Machine-learning estimates, not calculations

P4/mmm FePt(001) on a R-3m HgIn(11-20) substrate
functional: surrogate r2SCAN+rVV10
work of separation: 2.7 J/m²

Pnma FeB(210) on a P42/ncm AuBr(001) substrate
functional: surrogate r2SCAN+rVV10
remark: this method failed a lab check: work of separation
work of separation: 0.4 J/m²

Cmcm ZrSi2(010) on a R-3c LaCuO3(10-14) substrate
functional: surrogate r2SCAN+rVV10
work of separation: 4.3 J/m²

Pm-3m LuPd(110) on a Fd-3m C(110) substrate
functional: surrogate r2SCAN+rVV10
remark: this method failed a lab check: work of separation
work of separation: 3.7 J/m²

P42/mnm CoF2(101) on F-43m CuI(110)
functional: surrogate r2SCAN+rVV10
work of separation: 0.2 J/m²

P-3m1 TiTe2(0001) on P63/mmc CrSb(10-10)
functional: surrogate r2SCAN+rVV10
work of separation: 0.3 J/m²

P41212 Ti5Si4(100) on a P63/mmc PtSn(10-11) substrate
functional: surrogate r2SCAN+rVV10
work of separation: 3.3 J/m²

Pm-3m LaB6(111) on a Pm-3m ThRh3(111) substrate
functional: surrogate r2SCAN+rVV10
work of separation: 4.2 J/m²

P4/mbm Hf3Si2(110) on an Im-3m Fe(100) substrate
functional: surrogate r2SCAN+rVV10
work of separation: 4.7 J/m²

I-42m Cu2CdSnTe4(001) on an I4/mmm Ca4P2O(001) substrate
functional: surrogate r2SCAN+rVV10
work of separation: 0.9 J/m²

P63/mmc Co(10-11) on F-43m AlSb(110)
functional: surrogate r2SCAN+rVV10
remark: this method failed a lab check: work of separation
work of separation: 2.2 J/m²

R-3m Y2C(0001) on R-3m RbHoS2(0001)
functional: surrogate r2SCAN+rVV10
remark: this method failed a lab check: work of separation
work of separation: 0.2 J/m²

Pm-3m Pd3Sn(100) on an I4/mmm K2UO4(001) substrate
functional: surrogate r2SCAN+rVV10
remark: this method failed a lab check: work of separation
work of separation: 0.6 J/m²

P63/mmc Ti3AlC2(0001) on a P312 SrGeTeO6(11-20) substrate
functional: surrogate r2SCAN+rVV10
remark: this method failed a lab check: work of separation
work of separation: 5.4 J/m²

Im-3m V(100) on a P42/mnm ZnSb2O6(100) substrate
functional: surrogate r2SCAN+rVV10
remark: this method failed a lab check: work of separation
work of separation: 4.6 J/m²

P4/mmm BaNb4O6(001) on an I4/mmm Pt2Si(101) substrate
functional: surrogate r2SCAN+rVV10
work of separation: 1.4 J/m²

Immm Nb3B4(001) on Cmcm ZrSi(111)
functional: surrogate r2SCAN+rVV10
work of separation: 3.7 J/m²

Cmcm VB(010) on a P6/mmm CoSn(20-21) substrate
functional: surrogate r2SCAN+rVV10
work of separation: 3.6 J/m²

P2/c ScNbO4(010) on a Pna21 BeSiN2(010) substrate
functional: surrogate r2SCAN+rVV10
work of separation: 2.7 J/m²

R-3m CuFeO2(01-12) on C2/m Ga2O3(100)
functional: surrogate r2SCAN+rVV10
work of separation: 1.7 J/m²

Pm-3m LaPb3(100) on a F-43m BN(100) substrate
functional: surrogate r2SCAN+rVV10
remark: this method failed a lab check: work of separation
work of separation: 1.9 J/m²

P63/mmc PdTe(0001) on P4/nmm HfSiS(001)
functional: surrogate r2SCAN+rVV10
work of separation: 0.9 J/m²

Fm-3m BaF2(110) on a C2/m Zn2V2O7(021) substrate
functional: surrogate r2SCAN+rVV10
work of separation: 0.2 J/m²

Fm-3m HfN(100) on a Cmc21 WP2(010) substrate
functional: surrogate r2SCAN+rVV10
work of separation: 2.1 J/m²

R-3 CaMgC2O6(10-11) on Fm-3m Rb2Se(111)
functional: surrogate r2SCAN+rVV10
work of separation: 0.5 J/m²

Fm-3m RbH(110) on an I4/mmm Th2N2Te(103) substrate
functional: surrogate r2SCAN+rVV10
work of separation: 0.6 J/m²

Fm-3m NaBr(100) on I4/mmm Na2HgO2(001)
functional: surrogate r2SCAN+rVV10
work of separation: 0.2 J/m²

Fd-3m MgAl2O4(110) on a Fm-3m Li3Sb(110) substrate
functional: surrogate r2SCAN+rVV10
work of separation: 1.3 J/m²

Fddd TiSi2(010) on P63/mmc Cd(10-10)
functional: surrogate r2SCAN+rVV10
work of separation: 1.6 J/m²

Fm-3m LaMg3(110) on a Fm-3m Rh(100) substrate
functional: surrogate r2SCAN+rVV10
work of separation: 4.1 J/m²

Cmcm Pd3Te2(110) on a P63/mmc SrAgP(0001) substrate
functional: surrogate r2SCAN+rVV10
remark: this method failed a lab check: work of separation
work of separation: 1.8 J/m²

P42/nmc ZrO2(100) on F-43m TbNiSb(110)
functional: surrogate r2SCAN+rVV10
work of separation: 1.6 J/m²